Estimated by a model fitted to DFT

formula  symmetry  system  method  migration barrier [eV]
GaN  -  tantalum diffusing interstitially, q=+5  ML-estimated r²SCAN  1.83
orthorhombic YF3  #62  arsenic diffusing interstitially, q=+1  estimated HSE06  0.85
4H-SiC  #186  manganese diffusing interstitially, q=+1  ML-predicted r²SCAN  3.25
zinc-blende ZnS  #216  titanium diffusing interstitially, q=+2  ML-r²SCAN  1.2
ordered ferroelectric Hf0.5Zr0.5O2  #7  iron diffusing interstitially, q=+3  ML-predicted r²SCAN  2.6
rutile GeO2  #136  cobalt diffusing interstitially, q=0  ML-estimated HSE06  0.18
hexagonal La2O3  #164  zirconium diffusing interstitially, q=+4  estimated r²SCAN  1.74
tetragonal SnO  #129  manganese diffusing interstitially, q=+1  ML-estimated r²SCAN  0.68
rutile TiO2  #136  migration of the P_O–v_O pair, q=+1  ML-predicted HSE06  1.73
cuprite Cu2O  #224  niobium diffusing interstitially, q=+1  estimated HSE06  1.11
bixbyite In2O3  #206  tungsten diffusing interstitially, q=+1  estimated r²SCAN  1.75
MgO  -  manganese diffusing interstitially, q=0  ML-r²SCAN  0.26
rhombohedral YOF  #166  tin diffusing interstitially, q=0  surrogate r²SCAN  1.63
hexagonal BN  #194  cobalt diffusing interstitially, q=0  surrogate HSE06  0.13
Ge  -  manganese diffusing interstitially, q=+1  ML-estimated r²SCAN  0.34
tetragonal ZrO2  #137  indium diffusing interstitially, q=+3  ML-estimated r²SCAN  1.77
CdTe  -  migration of the Br_Te–v_Te pair, q=+1  ML-r²SCAN  1.57
fluorite-type CaF2  #225  migration of the Y_Ca–v_Ca pair, q=-1  ML-r²SCAN  2.82
AlN  -  hafnium diffusing interstitially, q=+4  ML-HSE06  2.01
Y2O3  Ia-3  vanadium migration by the interstitial mechanism, bixbyite, charge +1  surrogate r²SCAN  1.79
rock-salt ZrN  #225  migration of the Te_N–v_N pair  ML-r²SCAN  4.25
ZnTe  -  vanadium diffusing interstitially, q=+2  estimated HSE06  1.33
HfO2  Pca21  N migration by the interstitial mechanism, polar orthorhombic, charge -1  surrogate HSE06  1.16
corundum Al2O3  #167  migration of the Na_Al–v_Al pair, q=-5  estimated r²SCAN  2.4
orthorhombic Si2N2O  #36  cobalt diffusing interstitially, q=+2  estimated r²SCAN  0.47
zinc-blende BAs  #216  calcium diffusing interstitially, q=+2  ML-HSE06  2.31
TiN  -  helium diffusing interstitially  ML-predicted r²SCAN  0.89
AlAs  -  lanthanum diffusing interstitially, q=+3  estimated r²SCAN  1.47
rock-salt TiC  #225  helium diffusing interstitially  ML-estimated r²SCAN  0.98
Ir  Fm-3m  Ge migration by the vacancy mechanism, fcc, on Ir's site, paired with a vacancy of Ir  ML-predicted r²SCAN  2.1
rutile SnO2  #136  palladium diffusing interstitially, q=+1  ML-r²SCAN  0.37
wurtzite BeO  #186  migration of the C_O–v_O pair, q=0  ML-estimated HSE06  3.25